Machine-learning estimates, not calculations

When substitutional Ti on the Cu sublattice beside Na at a Cu site in cuprite Cu2O is calculated with ML-predicted HSE06, the Fermi-level-dependent binding energy at the valence band's top is 0.21 eV.
We ran ML-predicted HSE06 on a complex of nitrogen at a sulfur site and a N_i interstitial in sphalerite (ZnS) and found that its defect-pair binding energy for N_S(0) + N_i(+2) → N_S–N_i(+2) is 2.56 eV.
When the H_i-Li_i complex in c-BN is calculated with ML-estimated HSE06, the binding energy at E_F = the valence band's top is -0.01 eV.
We ran surrogate HSE06 on Sc on Ga's site next to interstitial Ni in In0.5Ga0.5As, with In and Ga in alternate (001) planes (the real alloy is mostly random) and found that its fixed-charge binding energy (q = +1) is 0.16 eV.
We ran ML-estimated HSE06 on the Fe_i-Fe_i complex in α-SnO (space group P4/nmm) and found that its binding energy with the Fermi level at the valence band's top is -0.52 eV.
When Ni substituting for Al next to C at a site normally held by Al in θ-Al2O3 is calculated with surrogate HSE06, the stabilization energy of the pair in C_Al(+1) + Ni_Al(0) → C_Al–Ni_Al(+1) is 0.42 eV.
When the nearest-neighbour configuration of a single H interstitial and the Ba_Zr substitutional defect in Hf0.5Zr0.5O2 in hafnia's polar orthorhombic form, with Hf and Zr in alternate (001) planes is calculated with surrogate HSE06, the pair binding energy for a Fermi level at mid-gap is 0.55 eV.
We ran surrogate HSE06 on Ta on the Zr site beside As at an O site in monoclinic ZrO2 and found that its binding energy (positive if they attract) (As_O(+5) + Ta_Zr(+1) → As_O–Ta_Zr(+6)) is -0.68 eV.
We ran ML-estimated HSE06 on Sn on Zn's site next to interstitial Cl in wurtzite ZnO and found that its stabilization energy of the pair in Sn_Zn(+1) + Cl_i(+1) + e⁻ → Sn_Zn–Cl_i(+1) is 0.06 eV.
We ran ML-HSE06 on the Sr_Y-Zn_Y complex in cubic Y2O3 (space group Ia-3) and found that its complex binding energy, Sr_Y(-1) + Zn_Y(+1) → Sr_Y–Zn_Y(0) is 0.87 eV.
When Hf on Ga's site next to Hf on Ga's site in β-Ga2O3 is calculated with surrogate HSE06, the reaction energy gain for Hf_Ga(+1) + Hf_Ga(+1) → Hf_Ga–Hf_Ga(+2) is -0.32 eV.
When Be on Hf's site next to La on Hf's site in monoclinic HfO2 is calculated with ML-predicted HSE06, the binding energy at E_F = the conduction band's bottom is 0.28 eV.